Machine-learning estimates for known or invented materials.

| compound | method | remark | CBO (insulator relative to the semiconductor) [eV] |
|---|---|---|---|
| GaN–a-Ba$_{0.7}$Nb$_{0.3}$O$_{1.45}$ interface | ML-r²SCAN with hybrid band edges | a learned potential made the glass; this method failed a lab check | 1.47 |
| 4H-SiC–a-Ta$_{0.7}$La$_{0.3}$O$_{2.2}$ interface | ML-r²SCAN with hybrid band edges | a learned potential made the glass; this method failed a lab check | 0.39 |
| 4H-SiC–a-Y$_{0.9}$La$_{0.1}$O$_{1.5}$ interface | ML-r²SCAN with hybrid band edges | a learned potential made the glass; this method failed a lab check | -0.14 |
| 1L-MoTe$_{2}$–a-Si$_{0.8}$Hf$_{0.2}$O$_{2}$ interface | ML-r²SCAN with hybrid band edges | a learned potential made the glass; this method failed a lab check | 2.29 |
| 4H-SiC–a-Si$_{0.6}$Ga$_{0.4}$O$_{0.72}$N$_{0.72}$ interface | ML-r²SCAN with hybrid band edges | a learned potential made the glass; this method failed a lab check | 0.75 |
| 1L-WSe$_{2}$–a-La$_{0.7}$B$_{0.3}$O$_{1.29}$N$_{0.14}$ interface | ML-r²SCAN with hybrid band edges | a learned potential made the glass; this method failed a lab check | 2.90 |
| Ge–a-Sc$_{0.8}$Nb$_{0.2}$O$_{1.7}$ interface | ML-r²SCAN with hybrid band edges | a learned potential made the glass; this method failed a lab check | 2.08 |
| amorphous Y0.8Si0.2O1.6 on monolayer MoS2 | ML-r²SCAN with hybrid band edges | a learned potential made the glass; this method failed a lab check | 3.46 |
| amorphous Ti0.6Hf0.4O2 on Si | ML-r²SCAN with hybrid band edges | a learned potential made the glass; this method failed a lab check | 0.37 |
| GaN–a-Ca$_{0.6}$Tb$_{0.4}$O$_{1.2}$ interface | ML-r²SCAN with hybrid band edges | a learned potential made the glass; this method failed a lab check; 4f levels left out | 1.16 |
| amorphous Zr0.9Ga0.1O1.19N0.51 on InAs | ML-r²SCAN with hybrid band edges | a learned potential made the glass; this method failed a lab check | 2.26 |
| 1L-MoS$_{2}$–a-Al$_{0.8}$B$_{0.2}$O$_{1.5}$ interface | ML-r²SCAN with hybrid band edges | a learned potential made the glass; this method failed a lab check | 2.44 |
| amorphous Pr0.5Si0.5O1.07N0.46 on monolayer WSe2 | ML-r²SCAN with hybrid band edges | a learned potential made the glass; this method failed a lab check; 4f levels left out | 2.24 |
| GaN–a-In$_{0.7}$Sm$_{0.3}$O$_{1.29}$N$_{0.14}$ interface | ML-r²SCAN with hybrid band edges | a learned potential made the glass; this method failed a lab check; 4f levels left out | -1.01 |
| amorphous Si0.6Dy0.4O1.8 on 4H-SiC | ML-r²SCAN with hybrid band edges | a learned potential made the glass; this method failed a lab check; 4f levels left out | 1.85 |
| Ge$_{7}$Sn–a-TiTe$_{1.71}$N$_{0.19}$ interface | ML-r²SCAN with hybrid band edges | a learned potential made the glass; this method failed a lab check | 1.61 |